# Machine-learning estimates for materials that may not exist (not calculations)

the Ti2AsS2 homobilayer was studied in ML-r2SCAN+rVV10 (remark: this method failed a lab check), where its work of separation equals 0.37 J m-2. Within ML-r2SCAN+rVV10, the PbBi2Se4 homobilayer (remark: this method failed a lab check) is found to have a work of separation of 0.29 J m-2. bilayer InS2 was studied in ML-r2SCAN+rVV10 (remark: this method failed a lab check), where its work of separation equals 0.29 J m-2. the Pb5Se2I6 homobilayer was studied in ML-r2SCAN+rVV10 (remark: this method failed a lab check), where its work of separation equals 0.22 J m-2. the RhSe homobilayer was studied in ML-r2SCAN+rVV10 (remark: this method failed a lab check), where its work of separation equals 0.54 J m-2. the Ta2CoS4 homobilayer was studied in ML-r2SCAN+rVV10 (remark: this method failed a lab check), where its work of separation equals 0.38 J m-2. the As2SO6 homobilayer was studied in ML-r2SCAN+rVV10 (remark: this method failed a lab check), where its work of separation equals 0.31 J m-2. bilayer Nb2PtS6 was studied in ML-r2SCAN+rVV10 (remark: this method failed a lab check), where its work of separation equals 0.35 J m-2. the GeAsSe homobilayer was studied in ML-r2SCAN+rVV10 (remark: this method failed a lab check), where its work of separation equals 0.27 J m-2. Within ML-r2SCAN+rVV10, bilayer Sb2PSe2 (remark: this method failed a lab check) is found to have a work of separation of 0.34 J m-2. the LaGeI homobilayer was studied in ML-r2SCAN+rVV10 (remark: this method failed a lab check), where its work of separation equals 0.23 J m-2. the AlGeSe3 homobilayer was studied in ML-r2SCAN+rVV10 (remark: this method failed a lab check), where its work of separation equals 0.25 J m-2.